Neural-network predictions for possibly hypothetical materials (not calculations).

We ran ML-r2SCAN on ZrSr2F8 (space group Pnma) and found that its conduction-band effective mass is 17.0 m_0.

We ran ML-r²SCAN+rVV10 on Nb7Mo2Pd2N9 (space group P-4m2) and found that its compression modulus is 310 GPa.

When Cu3Au2Ge (space group P4132) is calculated with ML-r2SCAN, the compression modulus is 141 GPa.

We ran an ML model of the study of a defect (r²SCAN, against HSE06's band edges) on the La_i defect in tricalcium silicate (space group P63mc) (remark: further charges may be stable) and found that its mid-gap defect formation energy in the most favourable chemical-potential limit is 3.42 eV.

We ran ML-r2SCAN on the (241) face of Nb15C8As (space group Cm) and found that its workfunction is 3.69 eV.

When the In_Nb defect in Nb4TaCu15S20 (space group P-42m) is calculated with an ML model of the study of a defect (r²SCAN, against HSE06's band edges) (remark: further charges may be stable), the mid-gap defect formation energy in the most favourable chemical-potential limit is 1.58 eV.

When the (110) face of Ta5Sb4 (space group I4/m) is calculated with ML-RPBE, the E_ads(O) from RPBE is -0.85 eV.

We ran ML-RPBE on the (31-3) face of strontium zirconium oxide (space group C2/c) and found that its CH3 adsorption energy using the revised PBE functional of Hammer, Hansen and Nørskov is 1.60 eV.